Machine-learning estimates, not calculations

formula; symmetry; system; theory; result
monoclinic HfO2; P21/c; Cu interstitial beside interstitial Co; surrogate HSE06; pair binding energy at total charge +4 -0.67 eV
4H-SiC; P63mc; Sn_Si-H_i complex; ML-predicted HSE06; binding energy when E_F lies at mid-gap 0.21 eV
α-quartz SiO2; -; chromium atom at an interstitial site paired with a potassium atom at an interstitial site; ML-HSE06; complex binding energy with E_F at the conduction band's bottom 0.53 eV
beta-Si3N4; -; Cd_Si-O_N complex; estimated HSE06; charge-conserving binding energy for Cd_Si(0) + O_N(+1) → Cd_Si–O_N(+1) 1.1 eV
wurtzite ZnO; -; complex of Cl on the O site and a N atom at an interstitial site; ML-predicted HSE06; binding energy (positive if they attract) (Cl_O(+1) + N_i(-1) → Cl_O–N_i(0)) 0.59 eV
α-Al2O3; -; nearest-neighbor pair of a Ca_Al substitution and B at an Al site; ML-predicted HSE06; pair binding energy (B_Al(+1) + Ca_Al(+1) → B_Al–Ca_Al(+2)) 0.78 eV
HfZrO4; Pc; Ge at a site normally held by Zr immediately neighbouring Ga substituting for Zr, an ordered alloy; ML-predicted HSE06; binding energy associated with Ga_Zr(+1) + Ge_Zr(+1) → Ga_Zr–Ge_Zr(+2) 0.33 eV